Compound; Symmetry; Case; Functional; Migration energy ΔEm [eV]
YS₃; P2₁/m; S vacancy migration, path: the easiest; ML-HSE06 on a learned potential's paths; 0.97